At the ML-HSE level, Sr4Ga2O7 in P21/c, No. 14 shows a predicted electronic band gap of 4.8 eV.